Neural-network predictions for possibly hypothetical materials.

Cs2SeO4 in Pnma; ML-r²SCAN; Pugh's ratio B/G: 2.16
B3ReTi3 in P42/mcm; ML-r²SCAN; vibrational free energy F_vib at T = 100 K: 71.5 meV/atom
GaNi2Pt9 in P4/mmm; ML-r²SCAN; √⟨v_F²⟩: 3.05 ×10⁵ m/s
cubic CaF3Rb(100) surface; ML-r²SCAN; predicted E_g,surf: 6.50 eV
Ba4Sn2Ge2Te11S in Cm; ML-r2SCAN and r2SCAN+rVV10; ω_LO,max: 329 cm⁻¹
O5RaRu2 in P63mc; ML-r²SCAN; energetic preference for ferromagnetism over the lowest-lying alternative ordering: -35 meV per magnetic atom
CuF6Pt in P-1; ML-r²SCAN; spacing of the two lowest conduction bands in the spin channel of the CBM: 0.79 eV
Ta2Nb2C3 in R-3m, (10-11) surface; ML-r²SCAN; mean in-plane tensile surface stress: 1.62 N/m
Ba3Sn4Sr3 in Amm2; ML-r²SCAN; longitudinal wave velocity: 3.22 km/s
HgPSe2 in P3m1; ML-r2SCAN+rVV10; predicted direct-gap volume deformation potential a_V: 0.74 eV
Pt4SbSi3Sr2 in P-4m2; ML-r²SCAN; shear-wave speed c_s: 1.94 km/s
Fr4Ga3O6Pr3S9Se2 in Pnma; ML-DD-r2SCANH (remark: 4f levels left out); difference between the lowest direct and fundamental band gaps (E_dir − E_g) in DD-r2SCANH: 0.009 eV